Estimates, from a fitted model

Columns: ML-estimated band gap [electron-volts]; ML-estimated formation energy [eV/atom]; ML-estimated room-temperature thermal conductivity [W/(cm K)]
La4NaGaO8, 4.83 -3.3 0.0173
Rb2SnI5Cl, 1.49 -1.1 0.00404
CaZrO0.44S2.56, 2.39 -2.3 0.0173
Zn4.87GaSn0.13O7, 3.09 -1.9 0.124
Si0.04Ge0.96, 0.76 -0.03 0.155
Rb2ZrBr6, 3.41 -1.9 0.0058
NaK3Zr3O8, 5.01 -3.0 0.0241
SmIO, 4.35 -3.0 0.0285